Estimates, from a fitted model

Columns: ML-estimated fundamental band gap [electron volts]; ML-estimated formation enthalpy [eV/atom]; ML-estimated Young modulus [GPa]; ML-estimated temperature of fusion [kelvins]
Li0.06BeAg1.94GeSe4 is 2.0 -0.41 52 1078
Fe1.5Co0.5O3 is 1.8 -1.63 210 1715
ErSc0.85In0.15O3 is 5.6 -3.79 220 2270
TiYb2O5 is 3.9 -3.65 190 2459
Zn3Rb2O4 is 3.4 -1.68 80 1424
NbAg3S4 is 2.4 -0.52 31 1146
Mg1.1Ni0.9SiO4 (Pnma) is 5.1 -2.69 210 1963
NaBiCl4 is 3.5 -1.36 21 639
In3ErO6 is 3.3 -2.44 170 2233
Pb2Cd6Zn3O15 is 1.9 -1.29 110 1366
Ge0.27Pb0.73Se is 0.34 -0.44 56 1101
ErBrO is 5.6 -3.28 67 1697
BaP2H4O6 is 8.1 -1.99 38 691
CdCs2Se2 is 3.1 -1.19 21 1038
La1.8Bi0.2S3 is 2.1 -2.23 90 1819
Nb2Ba3AsS11 is 2.0 -1.39 43 1287
PbSe0.6S0.4 is 0.27 -0.50 70 1291
Mg2SO4 is 6.3 -2.42 90 1306
GaH2BrO5 is 4.9 -0.86 54 618
SnKN is 1.4 -0.22 67 966
GeBiTe3 is 0.15 -0.18 39 840
La2Zr0.96Hf0.04S5 is 1.9 -2.25 100 1927
Ba2Sr0.9Ca0.1O3 is 4.3 -2.93 100 2087
LiTa3(FeO3)4 is 2.0 -2.41 160 1676